At the ML-DFT (r2SCAN) level, Lu1 O3 Sc1 in P6$_{3}$cm shows an electron DOS effective mass of 1.75 mₑ. According to ML-DFT (r2SCAN), La2 O30 Sb5 Sc3 Zn10 in P1 has an electron DOS effective mass of 0.37 mₑ. At the ML-DFT (r2SCAN) level, Ba2 La1 Nb1 O6 in R$\bar{3}$ shows an electron DOS effective mass of 2.14 mₑ. According to ML-r2SCAN+rVV10, C$_{16}$H$_{19}$NTe$_{2}$ in P2$_{1}$ has an electron DOS effective mass of 5.1 mₑ. According to ML-DFT (r2SCAN), Cu6 Rb3 Sc1 Se12 V2 in P$\bar{1}$ has an electron DOS effective mass of 4.9 mₑ. At the ML-r2SCAN+U+rVV10 level, Cl4 Cs1 K1 Mn1 in P2$_{1}$/m shows an electron DOS effective mass of 0.48 mₑ. According to ML-r2SCAN+U, Ca1 La4 O12 Ti3 in C2 has an electron DOS effective mass of 3.5 mₑ. According to ML-DFT (r2SCAN), F8 Mg2 Sr1 Zn1 in Cmmm has an electron DOS effective mass of 0.55 mₑ. According to ML-DFT (r2SCAN), In1 O4 Rb2 Tl1 in P2/m has an electron DOS effective mass of 0.30 mₑ. According to ML-r2SCAN+rVV10, C$_{12}$H$_{9}$NO$_{3}$S$_{2}$ in P$\bar{1}$ has an electron DOS effective mass of 5.8 mₑ. At the ML-r2SCAN+rVV10 level, Ag1 Cl6 Os1 Tl1 in C2 shows an electron DOS effective mass of 8.9 mₑ. At the ML-DFT (r2SCAN) level, Al1 As3 Sr3 in Pnma shows an electron DOS effective mass of 0.56 mₑ.